ML estimates for possibly hypothetical materials (not calculations):

ML-DFT (r2SCAN) run on BLiO3Zn [P-1, #2], (001) slab finished: E_surf = 0.61 J/m2
ML-DFT (r2SCAN) run on Y5AuTe4 [I4/m], (310) surface finished: E_surf = 0.60 J/m2
ML-DFT (r2SCAN) run on HoNiRe3Ti [P6_3mc, #186], (10-10) slab finished: E_surf = 2.45 J/m2
ML-DFT (r2SCAN) run on Ge3MoN4 [C2, #5], (111) slab finished: E_surf = 0.96 J/m2
ML-DFT (r2SCAN) run on Al2Mo3V3 [R32, #155], (11-23) slab finished: E_surf = 2.76 J/m2
ML-DFT (r2SCAN) run on Po3SY4 [Cmmm, #65], (201) slab finished: E_surf = 0.42 J/m2
ML-DFT (r2SCAN) run on BrC2ClSY4 [P6_3mc, #186], (10-10) slab finished: E_surf = 0.84 J/m2
ML-DFT (r2SCAN) run on Cu6TiNbSe8 [P-42m], (100) surface finished: E_surf = 0.47 J/m2
ML-r2SCAN+rVV10 run on Mg2Ge2As3P [Cm], (010) surface finished: E_surf = 0.83 J/m2
ML-r2SCAN+rVV10 run on CsH2PdRb [R3m, #160], (0001) slab finished: E_surf = 0.19 J/m2
ML-DFT-PBEsol run on Pr3InB3 [Imm2], (001) surface finished: E_surf = 0.67 J/m2
ML-DFT (r2SCAN) run on Li3Pt4In [Im-3m], (100) surface finished: E_surf = 1.60 J/m2